Properties predicted by machine learning for real and hypothetical materials

formula & space group & case & theory & remark & transition level above valence band (0/-1) [eV] \\
\hline
GaMg2N4Sb & #31 & carbon-on-nitrogen substitution & ML-DD-RSH-CAM & further charges may be stable & 2.33 \\
P & #2 & substitutional bismuth dopant & ML-HSE06 & further charges may be stable & 2.05 \\
Al2C3N6 & #167 & strontium-on-aluminum substitution & ML-DD-RSH-CAM & further charges may be stable & 1.49 \\
MoTe2 & #160 & nitrogen-on-tellurium substitution & ML-r2SCAN+rVV10 with HSE06 band edges & further charges may be stable & 0.40 \\